Values estimated by a neural network for known or invented materials (not simulated directly)

We ran ML-hybrid DFT (HSE06) on an O interstitial in AlNbO$_4$ (aluminum niobate) (No. 12) (remark: further charges may be stable) and found that its transition level below conduction band (+1/0) is 3.34 eV.

When C on O's site in Pb2(BO3)Br (P321) is calculated with ML-DD-RSH-CAM (remark: further charges may be stable), the transition level below conduction band (+1/0) is 2.83 eV.

When an Al dopant on a Zn site in Ga$_3$N$_3$OZn (No. 1) is calculated with ML-hybrid DFT (HSE06) (remark: further charges may be stable), the transition level below conduction band (+1/0) is 0.02 eV.

We ran ML-DD-RSH-CAM on a F dopant on a S site in In$_2$SSe$_2$ (No. 109) (remark: further charges may be stable) and found that its transition level below conduction band (+1/0) is 0.94 eV.

We ran ML-hybrid DFT (HSE06) on S on F's site in Cs3ClF2 (P42/ncm) (remark: further charges may be stable) and found that its transition level below conduction band (+1/0) is 4.36 eV.

When an O interstitial in WO$_3$ (tungsten trioxide) (No. 105) is calculated with ML-hybrid DFT (HSE06) (remark: further charges may be stable), the transition level below conduction band (+1/0) is 1.20 eV.

We ran ML-DD-RSH-CAM on Br on O's site in AlSiO3 (P-31m) (remark: further charges may be stable) and found that its transition level below conduction band (+1/0) is 2.88 eV.

When Ti on Sn's site in Cu2CdSnSe3S (Cm) is calculated with ML-hybrid DFT (HSE06) (remark: further charges may be stable), the transition level below conduction band (+1/0) is 0.82 eV.

We ran ML-DD-RSH-CAM on the H interstitial in GeO$_{16}$Ti$_7$ (No. 71) (remark: further charges may be stable) and found that its transition level below conduction band (+1/0) is 0.34 eV.

When a Si-on-As antisite in As$_6$Ca$_8$P$_6$Si$_5$ (No. 55) is calculated with ML-r²SCAN with HSE06 band edges (remark: further charges may be stable), the transition level below conduction band (+1/0) is 1.10 eV.

When a Sn dopant on an In site in AgCd$_2$InSe$_4$ (No. 121) is calculated with ML-hybrid DFT (HSE06) (remark: further charges may be stable), the transition level below conduction band (+1/0) is 0.00 eV.

We ran ML-DD-RSH-CAM on a Li dopant on a Sr site in As$_2$O$_8$SrZn$_2$ (No. 14) (remark: further charges may be stable) and found that its transition level below conduction band (+1/0) is 5.07 eV.

We ran ML-r²SCAN+rVV10 with HSE06 band edges on a F dopant on a Se site in MoSeS (molybdenum sulfide selenide) (No. 160) (remark: further charges may be stable) and found that its transition level below conduction band (+1/0) is 0.72 eV.

When a S dopant on a N site in CHf$_2$N$_4$ (No. 164) is calculated with ML-r²SCAN with HSE06 band edges (remark: further charges may be stable), the transition level below conduction band (+1/0) is 1.05 eV.

We ran ML-DD-RSH-CAM on a B-on-Ca antisite in B$_2$CaS$_4$ (No. 70) (remark: further charges may be stable) and found that its transition level below conduction band (+1/0) is 2.81 eV.

We ran ML-r²SCAN+rVV10 with HSE06 band edges on Sn on In's site in BiInS3 (Pnma) (remark: further charges may be stable) and found that its transition level below conduction band (+1/0) is 0.33 eV.